Learned estimates of DFT results for real and hypothetical materials (not first-principles results).

1. a-Zr–Ca–O–N (29.7 at.% Zr, 11 at.% Ca, 37.4 at.% O and 22 at.% N): ML-r²SCAN (remark: a learned potential made the glass) static dielectric constant 23.4
2. TiO₂(112) (I4₁/amd)/cubic SrZrO₃(100): ML-r²SCAN+rVV10 with HSE06 band edges valence offset (film less substrate) -0.74 eV
3. trigonal Nb₃Hf₉Au₆N₈ [P31m]: ML-r²SCAN shear modulus 81 GPa
4. amorphous B50N29H21 at 2.378 g/cm³: ML-r²SCAN+rVV10 (remark: a learned potential made the glass) Young's modulus 286 GPa
5. BaMg2La3 [P6/mmm], (0001) surface: ML-r²SCAN work function 2.55 eV
6. monoclinic NbSb₂(201̄) covered by trigonal Se(101̄0): ML-r²SCAN+rVV10 (remark: this method failed a lab check) work of separation 0.70 J/m²
7. Cs2Po [Fm-3m], temperature: 300: ML-r²SCAN mean lattice thermal conductivity with one isotope of each element at 300 K by the Boltzmann equation in r2SCAN 0.99 W/(m K)
8. carbon in cobalt at 400 K: ML-r²SCAN free energy of segregation to grain boundaries -0.69 eV
9. orthorhombic ordered Sr₀.₅Ca₀.₅Sn [Pmma]: ML-r²SCAN estimated band gap 0.00 eV
10. orthorhombic Nb₂O₅ (niobia) [Cmcm]: ML-r²SCAN (remark: without LO-TO splitting) top optical phonon 945 cm⁻¹
11. tetragonal V₂Fe₆SiTe₃O₁₃ [I4₁/acd], Fe_Te–Te_Fe double antisite, charge: 0: ML-r²SCAN energy to exchange two nearby atoms 3.18 eV
12. rhombohedral NaPS₂ (011̄5) [R3̄]: ML-r²SCAN surface energy 0.21 J/m²